Formula & Symmetry & Case & Theory & Remark & Result \\
\hline
monolayer PdS2 in contact with ZrSiTe & - & - & ML-r2SCAN+rVV10 & - & unrelaxed interfacial cleavage energy 0.3 J m-2 \\
Ga17O21N3 & P1, #1 & Fe_Ga center & ML-HSE06 & further charges may be stable & (0/-1) CTL above the VBM 2.7 eV \\
LaSb on amorphous HfO2 with 4.5 O/nm² between them & - & - & ML-r²SCAN & a learned potential made the glass; this method failed a lab check & WF_eff 3.8 eV \\
BaMoO3 (0001) surface & P63/mmc, #194 & - & ML-r²SCAN & - & IP 3.1 eV \\
non-crystalline (TiO2)0.563(Al2O3)0.149(TeO2)0.161(SnO2)0.126 & - & - & ML-r2SCAN+rVV10 & a learned potential made the glass & E_form -2.8 eV atom⁻¹ \\
a-Ni72Fe12Y5B11 & - & - & ML-r²SCAN & a learned potential made the glass; the modulus is about 15% above a fully relaxed glass's & E-modulus 119 GPa \\
CdTe(001) with a Ga overlayer & - & - & ML-r²SCAN & - & specific interfacial energy 0.5 J m-2 \\
PdSn4S4 (100) surface & P-43m, #215 & - & ML-r2SCAN+rVV10 & - & IP 5.0 eV \\
HoTiO3I & C2/m, #12 & - & ML-r2SCAN+rVV10 & - & modulus of elasticity in shear 33 GPa \\
Cr2AlZn & P63/mmc, #194 & - & ML-HSE06 & - & predicted bandgap 0.0 eV \\
Cs4Al2S5 & P-1, #2 & - & ML-r²SCAN & - & low-frequency dielectric constant 8 \\
ZnWSiN4 & I212121, #24 & V_Si center & ML-HSE06 & further charges may be stable & (0/-1) CTL above the VBM 2.2 eV \\